Surrogate-model predictions

Task: estimate the ML-hybrid DFT (HSE06) result for Ag on Hf's site next to La on Hf's site in HfO2 [Pca21].
Answer: binding energy of the complex (isolated defects minus complex) for (Ag_Hf-La_Hf)⁻ from Ag_Hf⁰ + La_Hf⁻ 0.75 eV

Task: estimate the ML-predicted hybrid DFT (HSE06) result for a defect pair of O substituting for C and Pt substituting for C (O_C–Pt_C) in 4H-SiC [P6₃mc].
Answer: binding energy of the complex (isolated defects minus complex) for (O_C-Pt_C)⁰ from O_C⁺ + Pt_C⁻ 1.98 eV

Task: estimate the ML-estimated DFT (r2SCAN) result for interstitial Ge (Geᵢ) diffusion in θ-Al₂O₃ (2+ charge state).
Answer: migration barrier 0.84 eV

Q: What does ML-hybrid DFT (HSE06) give for interstitial Al (Alᵢ) diffusion in tetragonal ZrO₂ (3+ charge state)?
A: The migration barrier is 2.13 eV.